Predictions of a model fitted to DFT for real and hypothetical materials (not calculations).

ML-r2SCAN+rVV10 gives RbScO2 (R-3m, rhombohedral) a modulus of elasticity in shear of 67 GPa.